Ce6CrS14Sn2 in P1
functional: ML-r2SCAN shifted to the HSE06 gap
static electronic birefringence: 0.05

CdRhF6 in R-3
functional: ML-r2SCAN shifted to the HSE06 gap
static electronic birefringence: 0.05

C7H8O3Se in P212121
functional: ML-r2SCAN+rVV10 shifted to the HSE06 gap
static electronic birefringence: 0.16

MgNb8O14 in Pbam
functional: ML-r2SCAN shifted to the HSE06 gap
static electronic birefringence: 0.4